1. PtIn2 on α-Ga2O3(0001): ML-DFT (r2SCAN) interface energy E_int 1.39 J/m²
2. O-terminated diamond (001) with a TiAl2 overlayer: ML-DFT (r2SCAN) interface energy E_int -4.44 J/m²
3. Pd3B on N-terminated diamond(001): ML-DFT (r2SCAN) interface energy E_int 3.73 J/m²
4. AlGaSb2 (110) with a GdB6 overlayer: ML-DFT (r2SCAN) interface energy E_int 0.93 J/m²
5. α-Ga2O3 (0001) with a TiRh3 overlayer: ML-DFT (r2SCAN) interface energy E_int 0.44 J/m²
6. ZnO (000-1) with a Ti5Si3 overlayer: ML-DFT (r2SCAN) interface energy E_int -2.13 J/m²
7. Si (110) with a Sc3RuC4 overlayer, with S segregation: ML-DFT (r2SCAN) interface energy E_int -0.21 J/m²
8. Ti3Ga on F-terminated diamond(111): ML-DFT (r2SCAN) interface energy E_int -3.90 J/m²
9. GaN (000-1) with a ZrSi overlayer: ML-DFT (r2SCAN) interface energy E_int 0.62 J/m²
10. CdS (0001) with a Ti overlayer: ML-DFT (r2SCAN) interface energy E_int -1.93 J/m²
11. SiGe (110) with a MoNi4 overlayer: ML-DFT (r2SCAN) interface energy E_int -0.22 J/m²
12. ErPt2 on SiGe(110): ML-DFT (r2SCAN) interface energy E_int 0.17 J/m²
13. BP (110) with a Nb4N5 overlayer: ML-DFT (r2SCAN) interface energy E_int 2.19 J/m²
14. α-Ga2O3 (11-20) with a TiAl3 overlayer: ML-DFT (r2SCAN) interface energy E_int -3.72 J/m²
15. Ge (111) with a Zr5Si3 overlayer: ML-DFT (r2SCAN) interface energy E_int 0.40 J/m²
16. Ga2AsSb (110) with a TaRh3 overlayer: ML-DFT (r2SCAN) interface energy E_int 0.60 J/m²
17. c-BN (001) with a LaRh3 overlayer: ML-DFT (r2SCAN) interface energy E_int 3.36 J/m²
18. 4H-SiC (000-1) with an Au3In overlayer: ML-DFT (r2SCAN) interface energy E_int 1.47 J/m²
19. Ge (001) with a NiBi2 overlayer: ML-DFT (r2SCAN) interface energy E_int 0.47 J/m²
20. GaP (001) with a TiZn3 overlayer: ML-DFT (r2SCAN) interface energy E_int 0.44 J/m²
21. BeTe (110) with a CoAl overlayer: ML-DFT (r2SCAN) interface energy E_int 1.43 J/m²
22. CdTe (110) with a Lu overlayer: ML-DFT (r2SCAN) interface energy E_int -1.63 J/m²
23. NbPd3 on 4H-SiC(000-1): ML-DFT (r2SCAN) interface energy E_int 1.27 J/m²
24. YIr on Si(001), with segregated P: ML-DFT (r2SCAN) interface energy E_int -0.27 J/m²